crystal & theory & remark & threshold shift [V] \\
\hline
a-SiO$_2$/a-HfO$_2$ interface with Mg–Ti oxide interlayer (cation ratio 50:50, total cation dose 3.6×10¹⁴ cm⁻²) & ML-DFT (r2SCAN) & a learned potential made the glass; this method failed a lab check; the HfO2 is largely crystalline & -0.180 \\
a-SiO$_2$/(Ho,Tc)O$_x$/a-HfO$_2$ (Ho:Tc = 75:25 in the interlayer) & ML-DFT (r2SCAN) & a learned potential made the glass; this method failed a lab check; the HfO2 is largely crystalline & -0.303 \\
amorphous SiO2/HfO2 with an oxide layer of 50% Pm and 50% Cs, at 10.9×10¹⁴ cations/cm² & ML-DFT (r2SCAN) & a learned potential made the glass; this method failed a lab check; the HfO2 is largely crystalline & -1.257 \\
stack with Al oxide between amorphous SiO$_2$ and amorphous HfO$_2$ at a coverage of 3.6×10¹⁴ cations/cm² & ML-DFT (r2SCAN) & a learned potential made the glass; this method failed a lab check; the HfO2 is largely crystalline & 0.200 \\
a-SiO$_2$/(Eu,Na)O$_x$/a-HfO$_2$ (Eu:Na = 75:25 in the interlayer) & ML-DFT (r2SCAN) & a learned potential made the glass; this method failed a lab check; the HfO2 is largely crystalline & -0.789 \\
amorphous SiO2/HfO2 with an oxide layer of 50% Rb and 50% Y, at 10.9×10¹⁴ cations/cm² & ML-DFT (r2SCAN) & a learned potential made the glass; this method failed a lab check; the HfO2 is largely crystalline & -1.264 \\
amorphous SiO2/HfO2 with an oxide layer of 50% Ge and 50% W & ML-DFT (r2SCAN) & a learned potential made the glass; this method failed a lab check; the HfO2 is largely crystalline & -0.198 \\
a-SiO$_2$/(C,Lu)O$_x$/a-HfO$_2$ (C:Lu = 75:25 in the interlayer) & ML-DFT (r2SCAN) & a learned potential made the glass; this method failed a lab check; the HfO2 is largely crystalline & -0.460 \\
a-SiO$_2$/(Ga,P)O$_x$/a-HfO$_2$ (Ga:P = 50:50 in the interlayer) & ML-DFT (r2SCAN) & a learned potential made the glass; this method failed a lab check; the HfO2 is largely crystalline & -0.155 \\
a-SiO$_2$/(Mg,Al)O$_x$/a-HfO$_2$ (Mg:Al = 75:25 in the interlayer) & ML-DFT (r2SCAN) & a learned potential made the glass; this method failed a lab check; the HfO2 is largely crystalline & -0.254 \\
a-SiO$_2$/(Ca,Ta)O$_x$/a-HfO$_2$ (Ca:Ta = 75:25 in the interlayer) & ML-DFT (r2SCAN) & a learned potential made the glass; this method failed a lab check; the HfO2 is largely crystalline & -0.703 \\
stack with Zr oxide between amorphous SiO$_2$ and amorphous HfO$_2$ at a coverage of 3.6×10¹⁴ cations/cm² & ML-DFT (r2SCAN) & a learned potential made the glass; this method failed a lab check; the HfO2 is largely crystalline & -0.091 \\
a-SiO$_2$/(Li,W)O$_x$/a-HfO$_2$ (Li:W = 50:50 in the interlayer) & ML-DFT (r2SCAN) & a learned potential made the glass; this method failed a lab check; the HfO2 is largely crystalline & -0.651 \\
a-SiO$_2$/(Ca,Pb)O$_x$/a-HfO$_2$ (Ca:Pb = 75:25 in the interlayer) & ML-DFT (r2SCAN) & a learned potential made the glass; this method failed a lab check; the HfO2 is largely crystalline & -0.905 \\
amorphous SiO2/HfO2 with an oxide layer of 50% Al and 50% Gd & ML-DFT (r2SCAN) & a learned potential made the glass; this method failed a lab check; the HfO2 is largely crystalline & -0.207 \\
a-SiO$_2$/(La,Ti)O$_x$/a-HfO$_2$ (La:Ti = 50:50 in the interlayer) & ML-DFT (r2SCAN) & a learned potential made the glass; this method failed a lab check; the HfO2 is largely crystalline & -0.355 \\
amorphous SiO2/HfO2 with an oxide layer of 50% Al and 50% Ta & ML-DFT (r2SCAN) & a learned potential made the glass; this method failed a lab check; the HfO2 is largely crystalline & 0.065 \\
amorphous SiO2/HfO2 with an oxide layer of 75% W and 25% Bi & ML-DFT (r2SCAN) & a learned potential made the glass; this method failed a lab check; the HfO2 is largely crystalline & -0.396 \\
amorphous SiO2/HfO2 with an oxide layer of 75% Ce and 25% Pa & ML-DFT (r2SCAN) & a learned potential made the glass; this method failed a lab check; the HfO2 is largely crystalline & -0.453 \\
a-SiO$_2$/(Nd,Y)O$_x$/a-HfO$_2$ (Nd:Y = 75:25 in the interlayer) & ML-DFT (r2SCAN) & a learned potential made the glass; this method failed a lab check; the HfO2 is largely crystalline & -0.545 \\
a-SiO$_2$/a-HfO$_2$ interface with Gd–Sm oxide interlayer (cation ratio 50:50, total cation dose 3.6×10¹⁴ cm⁻²) & ML-DFT (r2SCAN) & a learned potential made the glass; this method failed a lab check; the HfO2 is largely crystalline & -0.475 \\
stack with Tb oxide between amorphous SiO$_2$ and amorphous HfO$_2$ at a coverage of 10.9×10¹⁴ cations/cm² & ML-DFT (r2SCAN) & a learned potential made the glass; this method failed a lab check; the HfO2 is largely crystalline & -0.410 \\
amorphous SiO2/HfO2 with an oxide layer of 75% Th and 25% V & ML-DFT (r2SCAN) & a learned potential made the glass; this method failed a lab check; the HfO2 is largely crystalline & -0.324 \\
amorphous SiO2/HfO2 with an oxide layer of 75% Pa and 25% Zr & ML-DFT (r2SCAN) & a learned potential made the glass; this method failed a lab check; the HfO2 is largely crystalline & -0.163 \\
a-SiO$_2$/(P,Po)O$_x$/a-HfO$_2$ (P:Po = 75:25 in the interlayer) & ML-DFT (r2SCAN) & a learned potential made the glass; this method failed a lab check; the HfO2 is largely crystalline & -1.000 \\
a-SiO$_2$/(W,Hg)O$_x$/a-HfO$_2$ (W:Hg = 75:25 in the interlayer) & ML-DFT (r2SCAN) & a learned potential made the glass; this method failed a lab check; the HfO2 is largely crystalline & -0.538 \\
amorphous SiO2/HfO2 with an oxide layer of 75% Pb and 25% Tl & ML-DFT (r2SCAN) & a learned potential made the glass; this method failed a lab check; the HfO2 is largely crystalline & -0.959 \\
stack with Th oxide between amorphous SiO$_2$ and amorphous HfO$_2$ at a coverage of 3.6×10¹⁴ cations/cm² & ML-DFT (r2SCAN) & a learned potential made the glass; this method failed a lab check; the HfO2 is largely crystalline & -0.413 \\
a-SiO$_2$/(Pm,Zr)O$_x$/a-HfO$_2$ (Pm:Zr = 50:50 in the interlayer) & ML-DFT (r2SCAN) & a learned potential made the glass; this method failed a lab check; the HfO2 is largely crystalline & -0.329 \\
a-SiO$_2$/(Be,Lu)O$_x$/a-HfO$_2$ (Be:Lu = 75:25 in the interlayer) & ML-DFT (r2SCAN) & a learned potential made the glass; this method failed a lab check; the HfO2 is largely crystalline & -0.034 \\
a-SiO$_2$/(Hg,Y)O$_x$/a-HfO$_2$ (Hg:Y = 50:50 in the interlayer) & ML-DFT (r2SCAN) & a learned potential made the glass; this method failed a lab check; the HfO2 is largely crystalline & -0.685 \\
a-SiO$_2$/a-HfO$_2$ interface with Sc–Mg oxide interlayer (cation ratio 50:50, total cation dose 10.9×10¹⁴ cm⁻²) & ML-DFT (r2SCAN) & a learned potential made the glass; this method failed a lab check; the HfO2 is largely crystalline & -0.258 \\